Estimated by a model fitted to DFT

surrogate r2SCAN+rVV10 predicts that Fm-3m Pb(110) on Ima2 Sr2In2O5(100) (remark: this method failed a lab check: work of separation) has a work of separation of 2 J/m². surrogate r2SCAN+rVV10 gives Cmc21 Si2N2O(110) on P21 HfZrO4(001) [ferroelectric hafnia (100)] a work of separation of 2.71 J/m². surrogate r2SCAN+rVV10 gives Pm-3m LuMg(110) on I4/mcm Ba3SiO5(110) (remark: this method failed a lab check: work of separation) a work of separation of 1.63 J/m². surrogate r2SCAN+rVV10 gives the strontium oxide (001) (rock salt structure)–chromium(110) interface (remark: this method failed a lab check: a work of adhesion's change between two substrates) a work of separation of 1.2 J/m². surrogate r2SCAN+rVV10 predicts that Pnma ScAlO3(001) on Pnma GdAlO3(100) has a work of separation of 3.68 J/m². surrogate r2SCAN+rVV10 gives the sodium fluoride (110) (rock salt structure)–magnesium(0001) interface (remark: this method failed a lab check: a work of adhesion's change between two substrates) a work of separation of 0.51 J/m². surrogate r2SCAN+rVV10 predicts that a film of AlB2-type yttrium disilicide (11-20) on platinum monogermanide (011) has a work of separation of 1.67 J/m². surrogate r2SCAN+rVV10 gives a film of hafnium ditelluride (0001) on CuBS2(110) (remark: this method failed a lab check: work of separation) a work of separation of 0.32 J/m². surrogate r2SCAN+rVV10 gives Na(110) on ZrSi2(001) (C49 structure) (remark: this method has passed no lab check, and failed one on pairs that react) a work of separation of 1.05 J/m². surrogate r2SCAN+rVV10 gives a film of BaAg2(011) on tantalum dioxide (100) a work of separation of 1.1 J/m². surrogate r2SCAN+rVV10 gives a film of bcc tungsten(110) on lanthanum oxysulfide (0001) (remark: this method failed a lab check: work of separation) a work of separation of 1.5 J/m². surrogate r2SCAN+rVV10 predicts that a film of copper dialuminide (110) on lead bromide (001) (remark: this method failed a lab check: work of separation) has a work of separation of 0.67 J/m².